Estimated by a model fitted to DFT

tetragonal MnGa (001)/PbFCl-type LaSF (001); ML-r2SCAN+rVV10 (remark: this method failed a lab check: work of separation); work of separation 1.85 J m-2
hexagonal Ta$_{2}$AlC (0001)/Cu3Au-type NbIr$_{3}$ (110); ML-r2SCAN+rVV10; work of separation 6.63 J m-2
cubic BAs (110)/hexagonal BeO (11$\bar{2}$0); ML-r2SCAN+rVV10; work of separation 0.32 J m-2
hexagonal WC (10$\bar{1}$0)/hexagonal LaGa$_{2}$ (0001); ML-r2SCAN+rVV10; work of separation 3.54 J m-2
Pnma ZrPtGe(100) on I4/mmm TiH2(101); ML-r2SCAN+rVV10; work of separation 2.44 J m-2
I4/mcm Hf2Ge(112) on Fm-3m Ir(110); ML-r2SCAN+rVV10; work of separation 5.24 J m-2
tetragonal Sr$_{4}$As$_{2}$O (001)/matlockite-type BaHCl (001); ML-r2SCAN+rVV10; work of separation 0.24 J m-2
P63/mmc TiSe(10-10) on Fm-3m HoN(100); ML-r2SCAN+rVV10 (remark: this method failed a lab check: work of separation); work of separation 1.18 J m-2
tetragonal TaO$_{2}$ (110)/orthorhombic ScGe (111); ML-r2SCAN+rVV10; work of separation 1.35 J m-2
Fm-3m SrF2(111) on R-3 BaSnF6(11-20); ML-r2SCAN+rVV10; work of separation 0.58 J m-2
body-centered cubic Na (100)/orthorhombic Zn$_{2}$SnO$_{4}$ (100) [spinel (110)]; ML-r2SCAN+rVV10 (remark: this method failed a lab check: work of separation); work of separation 2.03 J m-2
hexagonal TaSi$_{2}$ (0001)/B2 SmRh (111); ML-r2SCAN+rVV10; work of separation 3.88 J m-2
tetragonal BaS$_{3}$ (100)/hexagonal BeO (11$\bar{2}$0); ML-r2SCAN+rVV10; work of separation 0.36 J m-2
tetragonal Pt$_{2}$Si (101)/cubic RuSi (100); ML-r2SCAN+rVV10 (remark: this method failed a lab check: work of separation); work of separation 3.34 J m-2
P4/mmm NbRu(101) on Fm-3m HfN(100); ML-r2SCAN+rVV10; work of separation 3.08 J m-2
hexagonal Sr (10$\bar{1}$1)/trigonal Ni$_{2}$In$_{3}$ (10$\bar{1}$0); ML-r2SCAN+rVV10; work of separation 1.94 J m-2
CoAl (110) deposited on TaC (110); ML-r2SCAN+rVV10 (remark: this method has passed no lab check, and failed one on pairs that react); work of separation 4.15 J m-2
rhombohedral PdCoO$_{2}$ (0001)/rhombohedral Bi$_{2}$Te$_{3}$ (0001); ML-r2SCAN+rVV10 (remark: this method failed a lab check: work of separation); work of separation 2.18 J m-2
hexagonal close-packed Lu (0001)/SnSe (100) [Pnma]; ML-r2SCAN+rVV10 (remark: this method failed a lab check: work of separation); work of separation 2.01 J m-2
hexagonal WC (10$\bar{1}$1)/tetragonal Ga$_{2}$AsP (100) [zincblende (110)]; ML-r2SCAN+rVV10 (remark: this method failed a lab check: work of separation); work of separation 2.37 J m-2
MAX-phase Zr$_{2}$InN (0001)/zircon-type HfSiO$_{4}$ (100); ML-r2SCAN+rVV10 (remark: this method failed a lab check: work of separation); work of separation 2.01 J m-2
Pmmn Cu3Al(001) on Pm-3m BaSnO3(100); ML-r2SCAN+rVV10 (remark: this method failed a lab check: work of separation); work of separation 2.07 J m-2
Ni(111) on Li2CO3(001) (zabuyelite structure); ML-r2SCAN+rVV10 (remark: this method failed a lab check: a work of adhesion's change between two substrates); work of separation 0.5 J m-2
C11b TaNi$_{2}$ (001)/rhombohedral Ba$_{3}$Nb$_{2}$O$_{8}$ (0001); ML-r2SCAN+rVV10 (remark: this method failed a lab check: work of separation); work of separation 0.49 J m-2
P4/mmm TaRu(101) on I41/amd HfSiO4(110); ML-r2SCAN+rVV10 (remark: this method failed a lab check: work of separation); work of separation 1.96 J m-2
orthorhombic YCuS$_{2}$ (100)/cubic CdSe (100); ML-r2SCAN+rVV10; work of separation 0.97 J m-2
hexagonal Ru (10$\bar{1}$1)/cubic PdCu$_{3}$ (100); ML-r2SCAN+rVV10; work of separation 4.33 J m-2
Pm-3m HfRu(110) on I-42d AgAlTe2(101); ML-r2SCAN+rVV10 (remark: this method failed a lab check: work of separation); work of separation 2.03 J m-2
tetragonal AlInAs$_{2}$ (001) [zincblende (100)]/cubic LaP (100); ML-r2SCAN+rVV10; work of separation 1.11 J m-2
I4/mmm HfH2(112) on Fm-3m Ag(110); ML-r2SCAN+rVV10; work of separation 1.98 J m-2
CuPd(110) on Pd2Si(0001) (Fe2P structure); ML-r2SCAN+rVV10 (remark: this method has passed no lab check, and failed one on pairs that react); work of separation 3.08 J m-2
cubic Ir (110)/hexagonal NbN (10$\bar{1}$1); ML-r2SCAN+rVV10; work of separation 5.29 J m-2